CaB$_{2}$Se$_{2}$S$_{6}$ (P2/m) by ML-r2SCAN+rVV10 → predicted V(dE_g/dV) 1.70 eV
Zn$_{4}$OCl$_{6}$ (P6$_{3}$mc) by ML-r²SCAN → predicted V(dE_g/dV) -2.37 eV
Ba5(PO4)2(SO4)S (Pm) by ML-r²SCAN → predicted V(dE_g/dV) -2.48 eV
PbC$_{2}$O$_{6}$ (I$\bar{4}$2d) by ML-r²SCAN → predicted V(dE_g/dV) -4.28 eV
barium cobalt tungsten oxide (BaCoW$_{2}$O$_{8}$) (Pnma) by ML-r2SCAN+U → predicted V(dE_g/dV) 1.83 eV
Ag$_{3}$Mo$_{2}$O$_{6}$ (P$\bar{1}$) by ML-r2SCAN+rVV10 → predicted V(dE_g/dV) 0.99 eV
barium aluminum tin fluoride (Ba$_{2}$AlSn$_{2}$F$_{11}$) (P3$_{2}$) by ML-r²SCAN → predicted V(dE_g/dV) 1.34 eV
Th$_{4}$H$_{6}$CuN$_{8}$ (P2$_{1}$/c) by ML-r2SCAN+rVV10 → predicted V(dE_g/dV) 1.22 eV
ordered Ba$_{0.8}$Ca$_{0.2}$Te (P$\bar{1}$) by ML-r2SCAN+rVV10 → predicted V(dE_g/dV) 2.31 eV
FeCu$_{2}$CO$_{6}$ (P$\bar{1}$) by ML-r²SCAN → predicted V(dE_g/dV) 0.20 eV
Sr2B2Se5 (P1) by ML-r2SCAN+rVV10 → predicted V(dE_g/dV) 2.65 eV
calcium indium hafnium oxide (CaIn$_{2}$HfO$_{6}$) (R3) by ML-r²SCAN → predicted V(dE_g/dV) -5.67 eV